Estimates, from a fitted model

For each compound: ML-estimated Debye temperature [kelvin]; ML-estimated linear thermal expansion coefficient [ppm/K]; ML-estimated shear modulus [GPa]; ML-estimated highest phonon frequency [cm⁻¹]; ML-estimated formation enthalpy [eV/atom]
ScNiSn<sub>5</sub> intermetallic (P4/mmm): 244, 16, 32.1, 220, -0.37
Cu2Ni3B: 417, 12, 74, 570, -0.14
Sr<sub>2</sub>BeSe<sub>0.14</sub>W<sub>0.86</sub>S<sub>6</sub>: 250, 16, 18.9, 680, -1.43
Cu0.98Nb0.02S2: 373, 14, 32.4, 480, -0.21
Nb5Si2In: 413, 8, 96, 420, -0.48
CaMn<sub>2</sub>Rh intermetallic (Cmcm): 279, 15, 35.8, 250, -0.26
SiTePbSe: 147, 13, 12.6, 430, -0.34
O0.95Ta0.05: 220, 30, 7.9, 1500, -0.28
RbPt2O2: 188, 19, 24.9, 620, -0.75
lutetium cobalt phosphide (LuCo<sub>4</sub>P<sub>2</sub>): 420, 11, 89, 420, -0.81
SbTe<sub>5</sub>Pt: 174, 16, 20.6, 180, -0.21
ZnRe<sub>3</sub> intermetallic (P6<sub>3</sub>/mmc): 337, 6.8, 123, 240, 0.01
Ba<sub>0.7</sub>Sr<sub>0.3</sub>Pb<sub>3</sub> intermetallic: 129, 21, 16.6, 130, -0.45
thulium scandium manganese silicide (Tm<sub>0.68</sub>Sc<sub>0.32</sub>MnSi): 378, 12, 67, 360, -0.66
iron titanium nickel phosphide (Fe<sub>0.4389</sub>Ti<sub>0.867</sub>Ni<sub>1.0241</sub>P): 494, 12, 97, 450, -0.92
LaIrGa intermetallic: 197, 11, 28.4, 220, -0.79
Rh0.8Ir0.2: 465, 7.9, 167, 230, 0.00
Mg5Ga4Te4S7: 242, 11, 21.0, 410, -1.15
rubidium magnesium arsenide (Rb<sub>2</sub>Mg<sub>5</sub>As<sub>4</sub>): 288, 20, 21.9, 300, -0.81
DyMgCu4 (F-43m): 294, 16, 41.1, 280, -0.23
Ba<sub>2</sub>CuSe<sub>4</sub>O<sub>10</sub>I<sub>2</sub>: 222, 18, 16.2, 810, -1.46
gadolinium cobalt aluminum silicide (GdCoAl<sub>4</sub>Si<sub>2</sub>) (P4/mmm): 465, 11, 65, 420, -0.52
NaI<sub>0.96</sub>Br<sub>0.04</sub>: 166, 46, 8.6, 120, -1.50
YFe6Si6 (Cmcm): 631, 11, 115, 460, -0.47